Surrogate-model predictions

According to ML-predicted r2SCAN+rVV10, F-43m HoNiSb(110) on C2/m SrBi2O4(100) has a work of interfacial separation of 1.18 J/m^2. According to ML-predicted r2SCAN+rVV10, hexagonal NbSi₂(0001) with a tetragonal Ir₃Si(110) overlayer has a work of interfacial separation of 5.56 J/m^2. According to ML-predicted r2SCAN+rVV10, orthorhombic GeS(001) with an A15 Nb₃Au(110) overlayer (remark: this method failed a lab check: work of separation) has a work of interfacial separation of 3.21 J/m^2. According to ML-predicted r2SCAN+rVV10, aragonite-type LaBO₃(011) with an orthorhombic ZrSi(001) overlayer (remark: this method failed a lab check: work of separation) has a work of interfacial separation of 1.29 J/m^2.